Surrogate-model predictions for possibly hypothetical materials

Crystal, Symmetry, System, Theory, Remark, Result
Be3ZnNiPo5, Cc, -, ML-HSE, -, predicted band-gap energy 0.82 eV
Y3NiIn5, P-62m, -, ML-r²SCAN, -, B_0 75 GPa
Fm-3m YSe(100) on F-43m BeTe(110), -, -, ML-r²SCAN+rVV10 with HSE06 band edges, this method failed a lab check, E_c − E_F at the interface 1.01 eV
In0.0625Ga0.9375As/In0.125Al0.875Sb on GaAs0.5Sb0.5(001), -, -, ML-HSE06 with spin–orbit coupling, this method failed a lab check, conduction band offset E_c(In0.125Al0.875Sb) − E_c(In0.0625Ga0.9375As) 0.66 eV
SrMg2Fe4Pt3Rh, P42/mmc, -, ML-r²SCAN, -, unscreened plasma frequency 3.57 eV
Hf2VB6, P6/mmm, (10-13) face, ML-r²SCAN, -, oxygen adsorption energy calculated with the r²SCAN functional -2.27 eV
Cs2ScYS4, P-3m1, -, ML-r²SCAN+rVV10, -, formation energy per atom -2.11 eV atom⁻¹
amorphous La73Al16Zr11 oxide, -, -, ML-r²SCAN+rVV10, a learned potential made the glass, formation energy per atom -3.64 eV atom⁻¹
SrCaO2, Pnma, -, "ML-HSE06 with spin-orbit coupling where it matters, over all directions", -, effective mass of electrons 0.54 m_0
NiSeZn2, P4/mmm, -, ML-r²SCAN, -, B_0 83 GPa
mu-Ta7Fe6, -, -, ML-r²SCAN, -, unscreened plasma frequency 2.27 eV
BaMn2F6, P-62m, -, ML-r²SCAN, -, predicted band-gap energy 3.04 eV
Cu2MgSiTe4, I-42m, -, ML-GW (G₀W₀@HSE06), -, predicted band-gap energy 1.76 eV
SrNiB2O5, P21/c, Ni on Sr's site, ML-DD-RSH-CAM, further charges may be stable, donor level (1+/0) above E_v 1.61 eV
Rb2TeS4, C2/m, -, "ML-r²SCAN, without spin-orbit coupling, over all directions", -, effective mass of electrons 0.87 m_0
interface between NbCrN and SiGe(110), -, -, ML-r²SCAN with HSE06 band edges, this method failed a lab check, E_c − E_F at the interface 0.65 eV
Cs4(CN)Br3, Cc, (010) surface, ML-r²SCAN, -, ionisation energy 5.07 eV
Ag(111)/YTaO4(−111) (M′-fergusonite structure), -, -, ML-r²SCAN+rVV10 with HSE06 band edges, -, E_c − E_F at the interface 1.72 eV
Zr2GeSiSe2, P21/m, -, ML-r²SCAN, -, predicted band-gap energy 0.00 eV
Cr3Ga on InP(110), -, -, ML-r²SCAN with HSE06 band edges, this method failed a lab check, E_c − E_F at the interface 0.26 eV
Pb2Sb2S5 bilayer, -, -, ML-r²SCAN+rVV10, this method failed a lab check, separation work 0.297 J/m^2
Mg3Co2Ni3Ir3Pt, P-3m1, -, ML-r²SCAN, -, formation energy per atom -0.20 eV atom⁻¹
"ZnS0.1875Se0.75Te0.0625–Ge heterointerface, strained to GaAs (001)", -, -, ML-HSE06 with spin–orbit coupling, this method failed a lab check, conduction band offset E_c(Ge) − E_c(ZnS0.1875Se0.75Te0.0625) -0.09 eV
amorphous Ga39Si27La34, -, -, ML-r²SCAN with HSE06's shift, a learned potential made the glass; this method failed a lab check, predicted Tauc optical gap 2.11 eV
CuBe4Zn3P5, Imm2, -, ML-r²SCAN, -, effective mass of electrons 0.37 m_0
"Ga0.5Al0.5Sb–In0.375Al0.625As0.875Sb0.125 heterointerface, strained to InP (001)", -, -, ML-HSE06 with spin–orbit coupling, this method failed a lab check, conduction band offset E_c(In0.375Al0.625As0.875Sb0.125) − E_c(Al0.5Ga0.5Sb) -0.28 eV
Ca(OH)F, Pmn21, "F antisite on the O site, in the growth that favours it most", ML-r²SCAN with HSE06 band edges, further charges may be stable, defect formation energy with E_F halfway between the VBM and CBM 1.38 eV
InSbO4, P21/c, "N on O's site, in the growth that favours it most", ML-r²SCAN with HSE06 band edges, further charges may be stable, defect formation energy with E_F halfway between the VBM and CBM 3.24 eV
Au(111)/SrO(110) (rock salt structure), -, -, ML-r²SCAN+rVV10 with HSE06 band edges, -, E_c − E_F at the interface 2.49 eV
Ga4Fe3HgIr6Pt2, P4/mmm, (112) face, ML-r²SCAN, -, work function 4.83 eV
"amorphous SiO2/HfO2 with a mixed-oxide dipole layer (75% Pm, 25% Po)", -, -, ML-r²SCAN, a learned potential made the glass; this method failed a lab check; the HfO2 is largely crystalline, threshold voltage shift ΔV_th -0.757 V
Hg2CdZnS4, I-42m, "In dopant on a Cd site, in the growth that favours it most", ML-r²SCAN with HSE06 band edges, further charges may be stable, defect formation energy with E_F halfway between the VBM and CBM -0.42 eV